cubic Cu₃TaS₄ (110) on orthorhombic BiVO₄ (010) by ML-r2SCAN+rVV10 (remark: this method failed a lab check) => work of interfacial separation 0.65 J m⁻²
I41/amd Sn(110) on Fm-3m NaBr(100), fit 2 by ML-r2SCAN+rVV10 (remark: this method failed a lab check) => work of interfacial separation 0.24 J m⁻²
B2 HoMg (100) on TaN (101̄0) [P6̄2m] by ML-r2SCAN+rVV10 (remark: this method failed a lab check) => work of interfacial separation 3.98 J m⁻²
rhombohedral RbTmO₂ (0001) on spinel MgIn₂S₄ (100) by ML-r2SCAN+rVV10 (remark: this method failed a lab check) => work of interfacial separation 0.48 J m⁻²
rhombohedral Sb (0001) on tetragonal Hf₂Si (211) by ML-r2SCAN+rVV10 (remark: this method failed a lab check) => work of interfacial separation 1.59 J m⁻²
rhombohedral CdCN₂ (112̄0) on orthorhombic SrCaSn (001) by ML-r2SCAN+rVV10 (remark: this method failed a lab check) => work of interfacial separation 1.39 J m⁻²
body-centered tetragonal In (101) on fcc Cu (100), fit 3 by ML-r2SCAN+rVV10 (remark: this method failed a lab check) => work of interfacial separation 2.19 J m⁻²
fcc Ni (111) on tetragonal NbAs (103) by ML-r2SCAN+rVV10 (remark: this method failed a lab check) => work of interfacial separation 3.11 J m⁻²
B2 TbMg (110) on orthorhombic CaMnO₃ (001) by ML-r2SCAN+rVV10 (remark: this method failed a lab check) => work of interfacial separation 5.12 J m⁻²
loellingite FeAs₂ (010) on rhombohedral AlF₃ (0001) by ML-r2SCAN+rVV10 (remark: this method failed a lab check) => work of interfacial separation 0.67 J m⁻²
γ′-Cu₃Al (001) on hexagonal Co (0001) by ML-r2SCAN+rVV10 (remark: this method failed a lab check) => work of interfacial separation 3.71 J m⁻²
AlB2-type ThNi₂ (101̄1) on cubic Yb (100) by ML-r2SCAN+rVV10 (remark: this method failed a lab check) => work of interfacial separation 2.03 J m⁻²
Fddd TiGe2(111) on Fm-3m Rh2P(111) by ML-r2SCAN+rVV10 (remark: this method failed a lab check) => work of interfacial separation 2.51 J m⁻²
cubic CdSe (100) on defect chalcopyrite ZnIn₂Se₄ (100) by ML-r2SCAN+rVV10 (remark: this method failed a lab check) => work of interfacial separation 1.61 J m⁻²
monoclinic CuAl (001) on orthorhombic CaSc₂O₄ (001) by ML-r2SCAN+rVV10 (remark: this method failed a lab check) => work of interfacial separation 1.49 J m⁻²
tetragonal CuAl₂ (110) on orthorhombic Pd₃B (010) by ML-r2SCAN+rVV10 (remark: this method failed a lab check) => work of interfacial separation 3.79 J m⁻²
Pnma SrH2(001) on Pmmn Cu3Ge(100) by ML-r2SCAN+rVV10 (remark: this method failed a lab check) => work of interfacial separation 1.32 J m⁻²
Fm-3m Mg2Ge(111) on P4/nmm WO3(001) by ML-r2SCAN+rVV10 (remark: this method failed a lab check) => work of interfacial separation 1.24 J m⁻²
rhombohedral Sb₂Te₃ (0001) on pyrochlore Ca₂Ta₂O₇ (100) by ML-r2SCAN+rVV10 (remark: this method failed a lab check) => work of interfacial separation 0.32 J m⁻²
cubic BaMoO₃ (111) on orthorhombic Zr₂Se (010) by ML-r2SCAN+rVV10 (remark: this method failed a lab check) => work of interfacial separation 2.81 J m⁻²
L12 CuAu₃ (100) on rhombohedral Ni₃S₂ (101̄1) by ML-r2SCAN+rVV10 (remark: this method failed a lab check) => work of interfacial separation 1.86 J m⁻²
I4/mmm TaNi2(110) on P-6m2 TaN(10-10), fit 3 by ML-r2SCAN+rVV10 (remark: this method failed a lab check) => work of interfacial separation 3.34 J m⁻²
orthorhombic Mo₂C (010) on tetragonal ZrO₂ (100) by ML-r2SCAN+rVV10 (remark: this method failed a lab check) => work of interfacial separation 2.32 J m⁻²
tetragonal TiAl (110) on zinc-blende AlSb (100) by ML-r2SCAN+rVV10 (remark: this method failed a lab check) => work of interfacial separation 1.89 J m⁻²
trigonal La₂O₃ (0001) on cubic YB₁₂ (111) by ML-r2SCAN+rVV10 (remark: this method failed a lab check) => work of interfacial separation 2.03 J m⁻²
η′-Cu₆Sn₅ (001) on cubic ZrOS (110) by ML-r2SCAN+rVV10 (remark: this method failed a lab check) => work of interfacial separation 0.92 J m⁻²
Pm-3m PrHg(110) on I41/amd NbBO4(110) by ML-r2SCAN+rVV10 (remark: this method failed a lab check) => work of interfacial separation 1.87 J m⁻²
Fm-3m TiC(100) on R-3 CrCl3(0001) by ML-r2SCAN+rVV10 (remark: this method failed a lab check) => work of interfacial separation 0.33 J m⁻²
cubic SrF₂ (110) on tetragonal AgAlS₂ (101) by ML-r2SCAN+rVV10 (remark: this method failed a lab check) => work of interfacial separation 0.81 J m⁻²
P63mc ZnS(0001)A [4H polytype] on Im-3m Mo(100) by ML-r2SCAN+rVV10 (remark: this method failed a lab check) => work of interfacial separation 2.77 J m⁻²
R-3m Sb(0001) on P21/c La2SiO5(010), fit 2 by ML-r2SCAN+rVV10 (remark: this method failed a lab check) => work of interfacial separation 0.33 J m⁻²
trigonal SnSe₂ (0001) on cubic Li₂Se (110) by ML-r2SCAN+rVV10 (remark: this method failed a lab check) => work of interfacial separation 0.23 J m⁻²